Learned estimates of DFT results for known or invented materials

| formula | functional | unrelaxed interfacial cleavage energy [J m⁻²] |
|---|---|---|
| single-layer PtTe$_{2}$ contacted by Sb(0001) | ML-r2SCAN+rVV10 | 0.31 |
| single-layer SnS contacted by W(100) | ML-r2SCAN+rVV10 | 4.72 |
| single-layer GeSe contacted by HfSiS | ML-r2SCAN+rVV10 | 0.36 |
| monolayer SnS on Pd(100) | ML-r2SCAN+rVV10 | 2.48 |
| monolayer MoSSe (Se side down) on Rh(100) | ML-r2SCAN+rVV10 | 1.57 |
| monolayer SnS2 on Zr(0001) | ML-r2SCAN+rVV10 | 8.72 |
| single-layer GeS contacted by Nb$_{2}$CS$_{2}$ | ML-r2SCAN+rVV10 | 0.35 |
| single-layer ZrS$_{3}$ contacted by Mg(10$\bar{1}$0) | ML-r2SCAN+rVV10 | 2.45 |